A fitted model's guesses (not simulated directly)

ML-r²SCAN+rVV10 run on amorphous B52Ta20Ti20Hf8 oxynitride with 23% N (remark: a learned potential made the glass) finished: formation energy E_f = -2.4 eV per atom
ML-r²SCAN with HSE06 band edges run on orthorhombic Y2O3 (Pnma, no. 62), substitutional Mn impurity at the Y site (remark: further charges may be stable) finished: transition level ε(0/-1) measured from the VBM = 2.3 eV
ML-DFT-r2SCAN run on hexagonal Hf (P6_3/mmc, no. 194), Pt in dilute solid solution finished: enthalpy of solution from the pure element = -1.0 eV
ML-HSE06 with spin–orbit coupling run on interface of In0.5625Al0.4375As0.75Sb0.25 with Al0.6875Ga0.3125Sb grown on InAs(001) (remark: this method failed a lab check) finished: conduction-band offset (Al0.6875Ga0.3125Sb minus In0.5625Al0.4375As0.75Sb0.25) = 0.8 eV
ML-DFT-HSE06 run on monoclinic Rb2TaTlS12 (C2, no. 5) finished: estimated band gap = 2.5 eV
ML-DFT-r2SCAN run on Y8AlZn3Pd3Ru (P-3m1), Pd and Ru on each other's sites, charge: 0 finished: ΔE for site exchange of a nearby atom pair = -0.1 eV
ML-r²SCAN+rVV10 with HSE06 band edges run on Ta(110)/1L-arsenene contact (remark: this method failed a lab check) finished: electron injection barrier = 1.0 eV
ML-r²SCAN+rVV10 with HSE06 band edges run on I4/mmm Ca4Sb2O(001) on 4H SiC(0001)A, fit 2 finished: valence-band offset (Ca4Sb2O minus SiC) = 1.2 eV
an ML model of the study of adsorption in HSE06+D4 (starting from r²SCAN's structures) run on Cr6Fe2Si3Sb (Pm-3n), (210) surface finished: OH adsorption energy (HSE06+D4) = -1.3 eV
ML-DFT-r2SCAN run on a-HfSiO4 with a Hf3Pb overlayer (remark: a learned potential made the glass) finished: unrelaxed work of separation = 1.3 J/m^2
ML-DFT-r2SCAN run on NiTaC glass (atomic ratio Ni:Ta:C = 81:7:12) (remark: a learned potential made the glass; the modulus is about 15% above a fully relaxed glass's) finished: E = 131 GPa
ML-r²SCAN and r²SCAN+rVV10 run on monoclinic Pt2SiP2Se (P2_1/c, no. 14) finished: static dielectric constant = 20
ML-r²SCAN+rVV10 with HSE06 band edges run on P-62m CaP(10-10) on Pm-3m KHgF3(110) finished: valence-band offset (CaP minus KHgF3) = 1.8 eV
ML-DFT-r2SCAN run on orthorhombic AcGa2N3(100) surface (Cmc2_1, no. 36) finished: surface energy = 1.1 J/m^2
ML-r²SCAN with HSE06 band edges run on orthorhombic Sc2TeS2 (Immm, no. 71), substitutional Co impurity at the Sc site (remark: further charges may be stable) finished: transition level ε(+1/0) measured from the VBM = 0.1 eV
ML-DFT-r2SCAN run on tetragonal Fe9Co3Ir4 (P4/mmm, no. 123), neutral Ir vacancy defect, Ir-rich chemical potentials finished: formation energy = 1.7 eV
ML-DFT-r2SCAN run on tetragonal Lu2HfZr3Ti6As6(110) surface (I4mm, no. 107) finished: electron work function = 3.6 eV
ML-DFT-r2SCAN run on amorphous NiPN (atomic ratio Ni:P:N = 47:21:32) (remark: a learned potential made the glass) finished: mass density (ρ) = 5.6 g/cc
ML-r²SCAN+rVV10 with HSE06 band edges run on R-3m NaErS2(0001) on Fm-3m Li2Te(111) (remark: 4f levels left out) finished: valence-band offset (NaErS2 minus Li2Te) = -0.9 eV
ML-r²SCAN with HSE06 band edges run on HfNi2Si2 contact to F-terminated diamond(111) (remark: this method failed a lab check) finished: electron injection barrier = 0.5 eV
ML-r²SCAN+rVV10 run on monoclinic C18H15Br2NO2 (Pc, no. 7) finished: estimated band gap = 2.9 eV
ML-HSE06 with spin–orbit coupling run on interface of Si0.09375Ge0.90625 with Si0.71875Ge0.28125 grown on Ge(001) (remark: this method failed a lab check) finished: conduction-band offset (Si0.71875Ge0.28125 minus Si0.09375Ge0.90625) = -0.6 eV
ML-DFT-r2SCAN run on tetragonal HfTiZn2Cu2Ga2 (P-4m2, no. 115) finished: Drude plasma energy ħΩ_p = 4.1 eV
ML-r²SCAN+rVV10 with HSE06 band edges run on ScN(100) grown on AlInP2(100) [zincblende (110)] finished: valence-band offset (ScN minus AlInP2) = 0.0 eV